# Output of a DFT surrogate for known or invented materials (not first-principles results)

| Crystal | Symmetry | Method | Δn at 589 nm |
|---|---|---|---|
| AlBiAs2O8 | P-3m1, trigonal | ML-r²SCAN shifted to the HSE06 gap + spin-orbit coupling | 0.048 |
| La2CaTe4 | Cmcm, orthorhombic | ML-r²SCAN shifted to the HSE06 gap | 0.130 |